# Neural-network predictions

When NaLi2Tl3Y2In2Se10 (No. 5) is calculated with ML-DFT-r2SCAN, the volume is 25.7 Å³/atom. We ran ML-DFT-r2SCAN on Co3AlB (No. 221) and found that its density of states at the Fermi level is 0.367 per eV per atom. When Nb3Fe2TeMoS6 (No. 12) is calculated with ML-DFT-r2SCAN, the ρ is 5.58 g/cm^3. We ran ML-DFT-r2SCAN on ScSb3Pt4 (No. 51) and found that its absorptance averaged over the solar spectrum in the opaque limit is 37.6 %. When Pd2Cu7 (Im-3m) is calculated with ML-DFT-r2SCAN, the magnetization is 0.035 T. We ran ML-r2SCAN+rVV10 shifted to the HSE06 gap on Ba2ZnSiS5 (No. 164) and found that its c-axis refractive index at 589 nm is 2.35. When CaFe2SiP (Cmcm) is calculated with ML-DFT-r2SCAN, the interband part of Im ε(ω) at a photon energy of 1.25 eV is 22.4. We ran ML-DFT-r2SCAN on La6WO12 (No. 148) and found that its refractive index n is 2.09. When Sr4GeSi (Cmmm) is calculated with ML-DFT-r2SCAN, the density of states at the Fermi level is 0.203 per eV per atom. When ordered Cs2RbSb0.5As0.5 (No. 187) is calculated with ML-r2SCAN+rVV10, the electron effective mass along c is 0.199 m_0. When K2LiCrCl6 (No. 164) is calculated with ML-r2SCAN+U+rVV10, the d ln μ/d ln V of the magnetic moment μ is 0.07. We ran ML-DFT-r2SCAN on MgIn4Pt (P2/m) and found that its small-sphere absorption in water over the 400–700 nm range is 11.7 μm²/μm³.